Surrogate-model predictions

Task: estimate the estimated r2SCAN+rVV10 result for Ag(100) on a PtGe(101) substrate.
Answer: interfacial work of separation 2.14 J/m²

Task: estimate the estimated r2SCAN+rVV10 result for Ti2AlC(0001) on a ZrIr3(100) substrate.
Answer: interfacial work of separation 6.13 J/m²

Q: What does estimated r2SCAN+rVV10 give for Hf2S(0001) on a DyCl3(021) substrate (remark: this method failed a lab check: work of separation)?
A: The interfacial work of separation is 1.49 J/m².

Task: estimate the estimated r2SCAN+rVV10 result for Ta2GaC(0001) on a MgB2(10-11) substrate.
Answer: interfacial work of separation 4.27 J/m²